Learned estimates of DFT results for possibly hypothetical materials:

formula & symmetry & system & method & remark & result \\
\hline
AgMnInO$_4$ & Imma & - & ML-r²SCAN & - & compression modulus 146 GPa \\
amorphous La65Nb35 oxide & - & - & ML-r²SCAN & a learned potential made the glass & DC dielectric constant 23.8 \\
Li$_2$Ta$_2$Ti$_3$Mn$_2$Ga$_3$ & R$\bar{3}$m & - & ML-r²SCAN & - & shear modulus G 67 GPa \\
RbHSeO$_4$ & P$\bar{3}$1m & - & ML-HSE06 with spin-orbit coupling where it matters, over all directions & - & electron effective mass m* 0.61 m_0 \\
LiAuF$_5$ & P$\bar{1}$ & - & ML-r²SCAN & - & hole effective mass m$_h$* 7.2 m_0 \\
Sr$_2$Ag$_2$NiO$_2$Se$_2$ & I4/mmm & (105) surface, from the bulk band edges & ML-HSE06 & - & IP 4.98 eV \\
junction between β-In$_{0.25}$Al$_{0.75}$GaO$_3$ and β-Al$_{1.25}$In$_{0.5}$Ga$_{0.25}$O$_3$ grown on β-AlGaO$_3$($\bar{2}$01) & - & - & an ML model of a dielectric-dependent hybrid + spin-orbit coupling & this method failed a lab check & ΔE$_v$ (β-Al$_{0.75}$In$_{0.25}$GaO$_3$ relative to β-Al$_{1.25}$In$_{0.5}$Ga$_{0.25}$O$_3$) -0.08 eV \\
a-GeSbSe (atomic ratio Ge:Sb:Se = 17:9:74) & - & - & ML-HSE06 & a learned potential made the glass & estimated energy gap excluding band tails 2.16 eV \\
Y4ScAlZnNi2 & P1 & - & ML-r²SCAN & - & intraband plasma frequency 2.06 eV \\
MgAl$_2$S$_2$O$_2$ & P4mm & - & ML-r²SCAN & - & compression modulus 120 GPa \\
SiO$_2$/HfO$_2$ (amorphous, oxide dipole layer with Na/Nb = 50/50) & - & - & ML-r²SCAN & a learned potential made the glass; this method failed a lab check; the HfO2 is largely crystalline & threshold-voltage change (ΔV$_{TH}$) -1.029 V \\
C$_{12}$H$_{14}$O$_3$ & P4$_2$mc & - & ML-r2SCAN+rVV10 & - & estimated electronic band gap 3.80 eV \\
Y5AlTe4 & I4/m & (310) surface & ML-r²SCAN & - & γ$_{surf}$ 0.57 J m⁻² \\
yttrium in rhodium at 500 K & - & - & ML-r²SCAN & - & intergranular segregation free energy -1.22 eV \\
BiF$_3$ & Cmcm & - & ML-r²SCAN & - & ΔE$_f$ -2.56 eV atom⁻¹ \\
Hf$_3$Ru$_4$Ga & Pmmm & (011) surface & ML-r²SCAN & - & E$_{vac}$ − E$_F$ 4.00 eV \\
Ru$_2$P$_2$Se & Cmc2$_1$ & - & ML-r2SCAN+rVV10 & - & ΔE$_f$ -0.46 eV atom⁻¹ \\
Cd$_3$Ca$_{17}$O$_{20}$ & Pmm2 & temperature: 300 & ML-r²SCAN & - & average lattice thermal conductivity κ$_L$ at room temperature without isotope scattering (Boltzmann transport equation, r2SCAN) 8.0 W/(m K) \\
Mg4LaTaO8 & Cmmm & - & ML-r²SCAN & - & high-frequency dielectric constant 3.74 \\
ZrPd7Al2 & I4/mmm & - & ML-r²SCAN & - & compression modulus 167 GPa \\
CuCl(110) [F$\bar{4}$3m] with a BaSrTi$_2$O$_6$(100) [I4mm] [perovskite (110)] overlayer & - & - & ML-r2SCAN+rVV10 with HSE06 band edges & - & ΔE$_v$ (BaSrTi$_2$O$_6$ relative to CuCl) -2.07 eV \\
a-Si–Ti–B–O (25.5 at.% Si, 4.8 at.% Ti, 3.7 at.% B and 66 at.% O) & - & - & ML-r2SCAN+rVV10 & a learned potential made the glass & ρ 2.31 g/cc \\
a-SiAsSbTe (atomic ratio Si:As:Sb:Te = 7:4:7:82) & - & - & an ML model of a learned potential & - & ρ 5.55 g/cc \\
BaI$_2$(001) [Pnma] with a TlBiTe$_2$(01$\bar{1}$2) [R$\bar{3}$m] overlayer & - & - & ML-r2SCAN+rVV10 with HSE06 band edges & - & ΔE$_v$ (TlBiTe$_2$ relative to BaI$_2$) 1.25 eV \\